All values below are estimates from a machine-learned model of what the named method would give, not calculations or measurements. Some random noise has been added.

ML-DFT-r2SCAN | one aluminum atom in place of a host Si atom at the interface of a-Al2Hf2O7 on Si(001) (remark: an idealized interface; a learned potential made the glass) | best-site segregation energy (interface minus semiconductor interior) | -1.30 eV
Going by ML-DFT-HSE06, the binding energy E$_b$ for neutral pair from neutral constituents (positive if bound) for the complex formed by substitutional barium and substitutional phosphorus ($\mathrm{Ba_{Ge}}$–$\mathrm{P_{Ge}}$) in α-germanium should be about 2.06 eV.
Question: For magnesium at a site normally held by Si located at the Si(111)/Ni3Ge boundary (remark: an idealized interface), what is the segregation energy (energy change on moving the dopant from inside the semiconductor to its most stable interface site) in ML-DFT-r2SCAN? Answer: -2.94 eV.
The ML-DFT-HSE06 value of the binding energy (positive if they attract) (between neutral defects) for Sc in an interstitial position paired with B substituting for Ga in gallium phosphide is 0.80 eV.
The table lists the ML-DFT-r2SCAN dopant segregation energy (best interface site relative to the semiconductor interior, negative if the interface is preferred) for a single niobium interstitial at the interface that Si(001) forms with ZrMo2 (relaxed from COD 1522745) (remark: an idealized interface) as -2.69 eV.
